amorphous AsTeSe (atomic ratio As:Te:Se = 30:52:18) was studied in ML-r2SCAN+rVV10 (remark: a learned potential made the glass), where its Young's modulus equals 17.7 GPa.
Within ML-r2SCAN+rVV10, amorphous Al49Si21Fe17Hf13 oxide (remark: a learned potential made the glass) is found to have a Young's modulus of 119 GPa.
amorphous FeNiCoB (atomic ratio Fe:Ni:Co:B = 70:16:7:7) was studied in ML-r²SCAN (remark: a learned potential made the glass; the modulus is about 15% above a fully relaxed glass's), where its Young's modulus equals 148 GPa.
Within ML-r2SCAN+rVV10, amorphous Lu81Nd19 oxide (remark: a learned potential made the glass) is found to have a Young's modulus of 111 GPa.
amorphous FeCoSiB (atomic ratio Fe:Co:Si:B = 68:10:6:16) was studied in ML-r²SCAN (remark: a learned potential made the glass; the modulus is about 15% above a fully relaxed glass's), where its Young's modulus equals 170 GPa.
Within ML-r2SCAN+rVV10, amorphous Hf21.6W8.8O69.6 (remark: a learned potential made the glass) is found to have a Young's modulus of 95 GPa.
Within ML-r²SCAN, amorphous WIrTiZr (atomic ratio W:Ir:Ti:Zr = 75:12:10:3) (remark: a learned potential made the glass; the modulus is about 15% above a fully relaxed glass's) is found to have a Young's modulus of 204 GPa.
Within ML-r2SCAN+rVV10, amorphous B57Na43 oxide (remark: a learned potential made the glass) is found to have a Young's modulus of 38.3 GPa.
amorphous In14.2Ta11.3Ga9.9O64.5 was studied in ML-r2SCAN+rVV10 (remark: a learned potential made the glass), where its Young's modulus equals 103 GPa.
amorphous InAsTe (atomic ratio In:As:Te = 21:69:10) was studied in ML-r2SCAN+rVV10 (remark: a learned potential made the glass), where its Young's modulus equals 37.0 GPa.
amorphous In73Zn15Pb6Si6 oxide was studied in ML-r2SCAN+rVV10 (remark: a learned potential made the glass), where its Young's modulus equals 96 GPa.
amorphous Hf16Zr13.7Ti3.7O66.7 was studied in ML-r2SCAN+rVV10 (remark: a learned potential made the glass), where its Young's modulus equals 142 GPa.
Within ML-r2SCAN+rVV10, amorphous SiBC:H (54 at.% Si, 20 at.% B, 20 at.% C and 6 at.% H, mass density 2.275 g cm⁻³) (remark: a learned potential made the glass) is found to have a Young's modulus of 140 GPa.
amorphous Ga25Te75 was studied in ML-r2SCAN+rVV10 (remark: a learned potential made the glass), where its Young's modulus equals 22.9 GPa.
Within ML-r2SCAN+rVV10, amorphous In29.9Hf5.7Si2.7O61.7 (remark: a learned potential made the glass) is found to have a Young's modulus of 109 GPa.
Within ML-r2SCAN+rVV10, amorphous Zr29La14.3O11.3N45.4 (remark: a learned potential made the glass) is found to have a Young's modulus of 112 GPa.
Within ML-r2SCAN+rVV10, amorphous GeSbS (atomic ratio Ge:Sb:S = 15:20:65) (remark: a learned potential made the glass) is found to have a Young's modulus of 16.7 GPa.
amorphous Nb18.6In8.1La3.6Al2.3O67.4 was studied in ML-r2SCAN+rVV10 (remark: a learned potential made the glass), where its Young's modulus equals 84 GPa.
Within ML-r2SCAN+rVV10, amorphous Si25.4Hf10W3.1O24.6N36.9 (remark: a learned potential made the glass) is found to have a Young's modulus of 160 GPa.
Within ML-r2SCAN+rVV10, amorphous Si14.8Al14.4Mg9.7O61 (remark: a learned potential made the glass) is found to have a Young's modulus of 103 GPa.
Within ML-r2SCAN+rVV10, amorphous AlCH (atomic ratio Al:C:H = 4:41:55, mass density 1.920 g cm⁻³) (remark: a learned potential made the glass) is found to have a Young's modulus of 119 GPa.
amorphous TiMgZrH (atomic ratio Ti:Mg:Zr:H = 64:13:7:16, mass density 2.111 g cm⁻³) was studied in ML-r2SCAN+rVV10 (remark: a learned potential made the glass), where its Young's modulus equals 86 GPa.
Within ML-r2SCAN+rVV10, amorphous Si78Sr18Al4 oxynitride with 61% N (remark: a learned potential made the glass) is found to have a Young's modulus of 137 GPa.
amorphous Ni50Ti33La17 oxide was studied in ML-r2SCAN+rVV10 (remark: a learned potential made the glass), where its Young's modulus equals 105 GPa.
Within ML-r2SCAN+rVV10, amorphous Al33.5Zr5.4O61.1 (remark: a learned potential made the glass) is found to have a Young's modulus of 157 GPa.
Within ML-r2SCAN+rVV10, amorphous Hf78La22 oxynitride with 50% N (remark: a learned potential made the glass) is found to have a Young's modulus of 134 GPa.
Within ML-r²SCAN, amorphous NbTaHfIr (atomic ratio Nb:Ta:Hf:Ir = 56:21:13:10) (remark: a learned potential made the glass; the modulus is about 15% above a fully relaxed glass's) is found to have a Young's modulus of 116 GPa.
amorphous Zr26Si4.5Li2.1Y2.1O65.3 was studied in ML-r2SCAN+rVV10 (remark: a learned potential made the glass), where its Young's modulus equals 126 GPa.
Within ML-r2SCAN+rVV10, amorphous Si26.4Al10.3O53.1N10.1 (remark: a learned potential made the glass) is found to have a Young's modulus of 105 GPa.
amorphous HfGeAsSe (atomic ratio Hf:Ge:As:Se = 8:18:17:57) was studied in ML-r2SCAN+rVV10 (remark: a learned potential made the glass), where its Young's modulus equals 20.9 GPa.
amorphous SiTeS (atomic ratio Si:Te:S = 12:49:39) was studied in ML-r2SCAN+rVV10 (remark: a learned potential made the glass), where its Young's modulus equals 16.6 GPa.
amorphous Ge50As7Te34Se9 was studied in ML-r2SCAN+rVV10 (remark: a learned potential made the glass), where its Young's modulus equals 32.5 GPa.